# Predictions of a model fitted to DFT (not calculations)

Calculations on amorphous Zr68Hf21Al11 oxide with ML-r2SCAN with HSE06's shift (remark: a learned potential made the glass; this method failed a lab check) yield an estimated Tauc optical gap of 5.18 eV.

Calculations on InP (110) on Ag5SbS4 (010) with ML-r2SCAN+rVV10 with HSE06 band edges yield a ΔEv (film relative to the substrate) of 0.00 eV.

Calculations on amorphous Te0.47Ge0.21P0.16Se0.16 with ML-r2SCAN with HSE06's shift (remark: a learned potential made the glass; this method failed a lab check) yield an estimated Tauc optical gap of 0.69 eV.

Calculations on amorphous Te0.3S0.25Se0.24Zn0.21 with ML-r2SCAN with HSE06's shift (remark: a learned potential made the glass; this method failed a lab check) yield an estimated Tauc optical gap of 0.94 eV.

Calculations on an Y2Fe2B2C(001) slab (C2/m) with ML-RPBE yield a Cl adsorption energy (RPBE) of -2.54 eV.

With ML-DFT (r2SCAN), we obtain for In5Sn12Bi8Pt6Au9 (P6_3mc) a B0 of 84 GPa.

With ML-DFT (r2SCAN), we obtain for Sr2ZrO4 (I4/mmm) (remark: without LO-TO splitting) a highest optical phonon frequency at Γ of 640 1/cm.

With ML-DFT (r2SCAN), we obtain for Fe4SnAs12 (Im-3) an ωp of 1.46 eV.

With ML-DFT (r2SCAN), we obtain for RbAgC2 (P4_2/mmc) a conduction-band effective mass of 0.52 m₀.

With ML-r2SCAN+rVV10, we obtain for the NaHf2O4(OH) homobilayer (remark: this method failed a lab check) a separation energy per unit area of 0.580 J m⁻².

With ML-HSE06 + SOC, we obtain for a Si0.75Ge0.15625Sn0.09375/In0.0625Al0.6875Ga0.25As0.0625P0.75Sb0.1875 heterostructure, coherently strained to (110)-oriented Si (remark: this method failed a lab check) a ΔEc (second layer relative to the first layer) of 0.14 eV.

Calculations on amorphous silicon lanthanum magnesium oxynitride (Si0.74La0.16Mg0.1O0.929N0.594) with an ML model of a learned potential yield a specific mass of 3.47 g/cc.

Calculations on RbErO2 (0001) on tetragonal BaTiO3 (100), lattice match 3 with ML-r2SCAN+rVV10 with HSE06 band edges (remark: 4f levels left out) yield a ΔEv (film relative to the substrate) of 2.49 eV.

With ML-r2SCAN+rVV10, we obtain for amorphous silicon lanthanum germanium oxynitride (Si0.6La0.32Ge0.08O1.528N0.208) (remark: a learned potential made the glass) a ΔEf of -2.92 eV/atom.

With ML-r2SCAN+U, we obtain for Fr2BiCu3F11 (Cm) a B0 of 40.7 GPa.

Calculations on Ba2Si7O9F23 (P4mm) with ML-DFT (r2SCAN) yield an effective mass of holes of 12.7 m₀.

With ML-DFT (r2SCAN), we obtain for amorphous zirconium silicon yttrium oxynitride (Zr0.53Si0.34Y0.13O0.85N0.724) (remark: a learned potential made the glass) an εs of 19.8.

With ML-r2SCAN+rVV10 with HSE06 band edges, we obtain for CuZn (110)/single-layer ZrSe2 (remark: this method failed a lab check) an Ec − EF at the interface of 0.24 eV.

With ML-DD-RSH-CAM, we obtain for a Sr-on-Se antisite in Sr3PbSe4 (Pmmm) (remark: further charges may be stable) a (1-/0) level relative to the valence band maximum of 2.29 eV.

Calculations on the (001) surface of NaLaPdS3 (C2/m) with ML-DFT (r2SCAN) yield a VBM depth below vacuum of 4.42 eV.

Calculations on an Al0.0625Ga0.9375As0.5625Sb0.4375/In0.4375Ga0.5625P0.5Sb0.5 heterostructure, coherently strained to (001)-oriented InSb with ML-HSE06 + SOC (remark: this method failed a lab check) yield a ΔEv (first layer relative to the second layer) of 0.14 eV.

Calculations on a MgS1−xTex (x = 0.0625)/Si1−xSnx (x = 0.03125) heterostructure, coherently strained to (110)-oriented GaAs with ML-HSE06 + SOC (remark: this method failed a lab check) yield a ΔEv (first layer relative to the second layer) of -1.85 eV.

Calculations on monolayer GeS on Sb(0001) with ML-r2SCAN+rVV10 with HSE06 band edges (remark: this method failed a lab check) yield an Ec − EF at the interface of 1.16 eV.

Calculations on Cd(Ge4H3N2Cl)2(SGeN)2 (P-1) with ML-r2SCAN+rVV10 yield a conduction-band effective mass of 0.90 m₀.

With ML-DFT (r2SCAN), we obtain for the (110) surface of Ba2Al3Si2O8F5 (P-4m2) (from the bulk band edges) a VBM depth below vacuum of 7.49 eV.

With ML-DFT (r2SCAN), we obtain for Ba4Sr2S9 (Cm) an electronic dielectric permittivity εel (r2SCAN meta-GGA) of 4.50.

Calculations on SrHf0.5Sn0.5O3/SrZrO3 on SrTiO3(001) with an ML model of a dielectric-dependent hybrid + SOC (remark: this method failed a lab check) yield a ΔEc (second layer relative to the first layer) of -0.88 eV.

With ML-DFT (r2SCAN), we obtain for Pd in Au at 450 K a GB segregation free energy of -0.05 eV.

With ML-r2SCAN+rVV10 with HSE06 band edges, we obtain for P42/mnm RuIn3(001) on P21/c LaVO4(010), fit 2 a ΔEv (film relative to the substrate) of 4.26 eV.

With ML-DFT (r2SCAN), we obtain for GeSbTe (P3m1) an enthalpy of formation of 0.02 eV/atom.

Calculations on amorphous SiO2/HfO2 with a dipole layer of Cs oxide with ML-DFT (r2SCAN) (remark: a learned potential made the glass; this method failed a lab check; the HfO2 is largely crystalline) yield a ΔVth of -2.185 V.

Calculations on RuAl (110) on top of Si-ended RuSi (111) (caesium chloride type) with ML-r2SCAN+rVV10 (remark: this method failed a lab check) yield an interface separation energy of 3.71 J m⁻².